ML estimates for known or invented materials:

* SnSeS [P2_1/c]: ML-r2SCAN+rVV10 mean lattice thermal conductivity with one isotope of each element at 300 K by the Boltzmann equation in r2SCAN 1.31 W/(m K)
* Tl2MoSe4 [Pnma]: ML-r2SCAN+rVV10 mean lattice thermal conductivity with one isotope of each element at 300 K by the Boltzmann equation in r2SCAN 0.309 W/(m K)
* Na4OsH6 [R-3c], temperature: 300: ML-r2SCAN meta-GGA mean lattice thermal conductivity with one isotope of each element at 300 K by the Boltzmann equation in r2SCAN 2.64 W/(m K)
* CuIrF6 [P-31c], at 300 kelvin: ML-r2SCAN+U isotopically pure lattice thermal conductivity 3.6 W/(m K)
* Cd2InSbTe2 [Pmn21], at 300 K: ML-r2SCAN meta-GGA isotopically pure lattice thermal conductivity 3.6 W/(m K)
* Tl2LaNpSe4 [P2/m]: ML-r2SCAN meta-GGA mean lattice thermal conductivity with one isotope of each element at 300 K by the Boltzmann equation in r2SCAN 0.96 W/(m K)
* Ce2MnSe4 [Pc], at 300 K: ML-r2SCAN meta-GGA isotopically pure lattice thermal conductivity 0.88 W/(m K)
* Cd3V2O3S4 [P6_3], at 300 kelvin: ML-r2SCAN meta-GGA isotopically pure lattice thermal conductivity 1.30 W/(m K)
* Bi4NiO6 [P3m1]: ML-r2SCAN meta-GGA mean lattice thermal conductivity with one isotope of each element at 300 K by the Boltzmann equation in r2SCAN 1.44 W/(m K)
* Al5Si3Ge2Se5 [R-3m], at 300 kelvin: ML-r2SCAN meta-GGA isotopically pure lattice thermal conductivity 20.1 W/(m K)
* Y9CaTaMo5O32 [P2], temperature: 300: ML-r2SCAN meta-GGA mean lattice thermal conductivity with one isotope of each element at 300 K by the Boltzmann equation in r2SCAN 1.92 W/(m K)
* MgBe2Te3 [Ima2], temperature: 300: ML-r2SCAN meta-GGA mean lattice thermal conductivity with one isotope of each element at 300 K by the Boltzmann equation in r2SCAN 18.6 W/(m K)
* Ca2LaTaN4 [Pmn2_1], at 300 kelvin: ML-r2SCAN meta-GGA isotopically pure lattice thermal conductivity 9.5 W/(m K)
* CaBi6O4(PO4)4 [P-1], at 300 kelvin: ML-r2SCAN meta-GGA isotopically pure lattice thermal conductivity 1.14 W/(m K)
* MgZnH5C6N7 [I-42d], temperature: 300: ML-r2SCAN+rVV10 mean lattice thermal conductivity with one isotope of each element at 300 K by the Boltzmann equation in r2SCAN 1.17 W/(m K)
* ZnMoO4 [Cmcm], at 300 K: ML-r2SCAN meta-GGA isotopically pure lattice thermal conductivity 4.0 W/(m K)